Values estimated by a neural network for possibly hypothetical materials (not calculations):

GaAs0.8125Sb0.1875/Hg0.0625Zn0.9375Se on GaAs(001) / ML-HSE06 + SOC (remark: this method failed a lab check) / conduction band discontinuity ΔEc (positive if higher in Hg0.0625Zn0.9375Se) 0.0 eV
Sm2(TiCu2)3 (010) surface (space group C2/m) / ML-DFT-r2SCAN / surface energy per unit area 1.6 J/m²
cubic barium titanate (100) with a scandium monosilicide (001) overlayer / ML-r2SCAN+rVV10 (remark: this method failed a lab check) / work of separation W_sep 1.9 J/m²
Zn2Si5N8 (010) surface (space group P21/c) / ML-DFT-r2SCAN / E_vac − E_VBM 5.4 eV
KPO3 (space group P21/c), Te-on-K substitution, under the most favorable growth conditions for the defect / ML-r2SCAN with HSE06 band edges (remark: further charges may be stable) / defect formation energy E^f for a mid-gap Fermi level 2.2 eV
SrCN2 (space group P63/mmc), missing N atom / ML-DD-RSH-CAM (remark: further charges may be stable) / trap level Et − Ev (0/-1) 5.5 eV
Ba5SrO6 (space group C2/m), N-on-O substitution / ML-r2SCAN with HSE06 band edges (remark: further charges may be stable) / trap level Et − Ev (+1/0) 1.1 eV
ZnGa2Se4 (space group I-4), Si-on-Ga substitution, under the most favorable growth conditions for the defect / ML-r2SCAN with HSE06 band edges (remark: further charges may be stable) / defect formation energy E^f for a mid-gap Fermi level 0.3 eV